Formula, Space group, Theory, Formation energy [eV per atom]
Ba3Ag3Sn2, Cmcm, ML-DFT (r2SCAN), -0.5